All values below are estimates from a machine-learned model of what the named method would give, not calculations or measurements. Some random noise has been added.

With ML-estimated hybrid DFT (HSE06), the binding energy (positive if they attract) (between neutral defects) for the W-Al pair (W_{i}–Al_{i}) in CuAu-I ordered InGaAs2 (P-4m2, compositionally ordered alloy) is about 1.3 eV.
The ML-estimated hybrid DFT (HSE06) Eb (energy cost of separating the pair) for neutral pair from neutral constituents for the complex formed by a Zn atom occupying an In lattice site and a P atom occupying an As lattice site (Zn_In–P_As) in CuAu-type In0.5Ga0.5As (ordered alloy) is 0.39 eV.
ML-estimated hybrid DFT (HSE06) predicts the pair binding energy (neutral defects, positive = bound) for the Sb–Zn complex (Sb_As–Zn_Al) in B3 AlAs to be about 0.6 eV.
For Na replacing Al neighboring interstitial Mo in rhombohedral LaAlO3, we find the ML-estimated hybrid DFT (HSE06) binding energy (positive if they attract) (between neutral defects) to be 5.16 eV.
The ML-estimated hybrid DFT (HSE06) data give the pair binding energy (neutral defects, energy released on pairing) for a complex of substitutional Zr on the Hf site and substitutional Mo on the Hf site in hafnon (HfSiO$_{4}$) as about 1.0 eV.
As for Si on B's site next to interstitial Ni in BN (F-43m), the Eb for neutral defects (energy released on pairing) with ML-estimated hybrid DFT (HSE06) comes out at 1.1 eV.
The binding energy (positive if they attract) (between neutral defects) that ML-estimated hybrid DFT (HSE06) assigns to Sb on O's site next to interstitial Ru in theta-Al2O3 (C2/m) is 4.9 eV.
As for Te on Se's site next to interstitial Mn in 2H-WSe2 (P63/mmc), the binding energy (positive if they attract) (between neutral defects) with ML-estimated hybrid DFT (HSE06) comes out at 0.06 eV.
For the binding energy (neutral pair from neutral constituents, positive means attraction) for a pair made of cobalt replacing zinc and a gold interstitial defect in zinc blende ZnSe, the ML-estimated hybrid DFT (HSE06) value is 1.98 eV.
Our ML-estimated hybrid DFT (HSE06) estimate of the complex binding energy (energy released on pairing) for neutral defects for the complex formed by boron-site palladium and sulfur at an interstitial site in h-BN (P6_3/mmc, no. 194) is 2.02 eV.
